1. glassy (La2O3)0.504(HfO2)0.496: ML-r2SCAN+rVV10 (remark: a learned potential made the glass) Young's modulus 93 GPa
2. tetragonal yttrium orthotantalate(112) surface (I41/amd): ML-DFT (r2SCAN) E_vac − E_VBM 7.4 eV